Surrogate-model predictions

Formula & Symmetry & System & Method & Remark & Result \\
\hline
diamond cubic Si & Fd-3m & Zn on Si's site next to interstitial Mn & estimated HSE06 & - & binding energy (positive if they attract) (Fermi level at the conduction band's bottom) 1.32 eV \\
hafnon (HfSiO4) & - & Sn on Hf's site next to Ti on Hf's site & surrogate HSE06 & - & binding energy (Fermi level at the conduction band's bottom) -0.92 eV \\
α-quartz SiO2 & - & one N atom in place of a host O atom paired with an interstitial Cu atom at nearest-neighbour distance & ML-estimated HSE06 & - & binding energy (positive if they attract) (N_O(-1) + Cu_i(-1) → N_O–Cu_i(-2)) -0.25 eV \\
bixbyite Y2O3 & - & In replacing an Y atom beside Cl on the O site & ML-predicted HSE06 & - & binding energy (positive if they attract) (Fermi level at mid-gap) 0.69 eV \\
wurtzite BeO & - & first-neighbour pair formed by F occupying one O site and Cd occupying one Be site & ML-HSE06 & shallow levels aren't counted & transition level above valence band (-1/-3) 8.75 eV \\
2H-MoS2 & P63/mmc & complex of O occupying one S site and Fe at a site normally held by Mo at nearest-neighbour separation & ML-estimated HSE06 & - & binding energy at E_F = the conduction band's bottom 0.01 eV \\
diamond-cubic Ge & Fd-3m & As substituting for Ge next to N at an interstitial site & ML-predicted HSE06 & shallow levels aren't counted & +1/0 thermodynamic level (from VBM) 0.07 eV \\
β-Si3N4 & - & Sr substituting for Si with the N monovacancy as its nearest neighbour & surrogate HSE06 & - & complex binding energy, Sr_Si(0) + v_N(+1) → Sr_Si–v_N(+1) 4 eV \\
rutile SnO2 & P42/mnm & C_Sn-Re_Sn complex & ML-predicted HSE06 & - & binding energy of the neutral pair 0.91 eV \\
ZnO & P63mc & vacancy-mediated Se diffusion, wurtzite, on O's site, paired with a vacancy of O, charge 0 & ML-predicted r2SCAN & - & energy barrier for diffusion (excluding formation) 2.81 eV \\
SnO & P4/nmm & Y interstitial carrying total charge +3, tetragonal & ML-estimated r2SCAN & - & migration barrier 1.04 eV \\
WSe2 & P63/mmc & interstitial P atom in the +1 charge state, bulk 2H & ML-predicted HSE06 & - & migration energy 1.15 eV \\
rock-salt MgO & - & nearest-neighbour configuration of the Ni_i defect and an extra O atom between lattice sites & surrogate HSE06 & - & binding energy in the neutral charge state 0.77 eV \\
HfO2 & Pca21 & one Cu atom in an interstitial position directly beside N at a site normally held by O & estimated HSE06 & - & binding energy for N_O(+3) + Cu_i(+2) → N_O–Cu_i(+5) -0.8 eV \\
4H-SiC & P63mc & Al_Si-Sc_C complex & ML-estimated HSE06 & - & defect-pair binding energy for Al_Si(-1) + Sc_C(0) → Al_Si–Sc_C(-1) 0.32 eV \\
wurtzite AlN & - & one N atom in an interstitial position in the first coordination shell of a single Re atom replacing Al & ML-predicted HSE06 & - & binding energy for E_F pinned at the valence band's top -1.85 eV \\
beta-Ga2O3 & C2/m & first-neighbour pair formed by Se on the O sublattice and interstitial Ga & estimated HSE06 & shallow levels aren't counted & thermodynamic charge transition level (+5/+3) from the valence band 0.71 eV \\
hexagonal La2O3 & P-3m1 & C on O's site next to In on La's site & ML-estimated HSE06 & shallow levels aren't counted & -2/-4 level below the conduction band minimum 0.11 eV \\
Al2O3 & R-3c & migration of interstitial Ag, corundum, charge 0 & estimated r2SCAN & - & migration enthalpy 1.31 eV \\
bixbyite Sc2O3 & - & As interstitial carrying total charge +3 & estimated r2SCAN & - & migration barrier 1.85 eV \\
zinc-blende BAs & - & +2 state of Re interstitial & estimated HSE06 & - & migration barrier 2.27 eV \\
hexagonal GeO2 & - & La_Ge-N_i pair & ML-predicted HSE06 & shallow levels aren't counted & location of ε(+2/+1) above the valence band edge 0.88 eV \\
zinc-blende GaAs & F-43m & Li substituting for Ga paired with substitutional Si on the As sublattice & ML-predicted HSE06 & shallow levels aren't counted & transition level above valence band (-2/-3) 1.24 eV \\
cubic CaF2 & - & Sr on Ca's site next to Te on F's site & estimated HSE06 & - & E_B (neutral) 0.43 eV \\